Estimates, from a fitted model

# ML-estimated band-gap energy [electronvolts]; ML-estimated thermal conductivity [W/(cm K)]; ML-estimated volume per atom V₀ [Å³]
Sr0.9Ba0.1PrCuSe3 1.92 0.011 25
RbMg0.4W1.6O6 3.60 0.016 14.7
ErTl2InSe4 1.46 0.0056 28
Cs2Li2GeSe4 2.56 0.0075 30
Al0.16Cd0.55Sb0.45Te0.84 1.01 0.0064 31
CsGdZnW2Se7 1.54 0.0079 27
Cu2NiSn0.8Si0.2Se4 1.08 0.019 22
ordered BaS0.5Se0.5 3.50 0.038 34